Estimated by a model fitted to DFT

According to ML-r²SCAN+rVV10, the Pt2Ge(11-21) (P-62m)/ZrSi(010) (Cmcm) interface has a work of separation of 3.25 J m-2.
At the ML-r²SCAN+rVV10 level, P6/mmm HfB2(0001) on Pn-3m Cu2O(111) (remark: this method failed a lab check: work of separation) shows a work of separation of 4.5 J m-2.
According to ML-r²SCAN+rVV10, Fm-3m Pd(110) on R-3m NaHF2(01-12) (remark: this method failed a lab check: work of separation) has a work of separation of 0.5 J m-2.
According to ML-r²SCAN+rVV10, the interface between Re(0001) and Ta2O5(111) (remark: this method failed a lab check: a work of adhesion's change between two substrates) has a work of separation of 1.4 J m-2.
At the ML-r²SCAN+rVV10 level, the NaF(100) (Fm-3m)/Cu2CdSnTe4(001) (I-42m) interface shows a work of separation of 0.26 J m-2.
According to ML-r²SCAN+rVV10, the Ni3Si(110) (Pm-3m)/ZrSi2(021) (Cmcm) interface has a work of separation of 4.3 J m-2.
According to ML-r²SCAN+rVV10, the V2AlC(0001) (P63/mmc)/BaF2(111) (Fm-3m) interface (remark: this method failed a lab check: work of separation) has a work of separation of 0.77 J m-2.
According to ML-r²SCAN+rVV10, the TiAl3(112) (I4/mmm)/SiO2(10-10) (P3221) interface (remark: this method failed a lab check: work of separation) has a work of separation of 2.89 J m-2.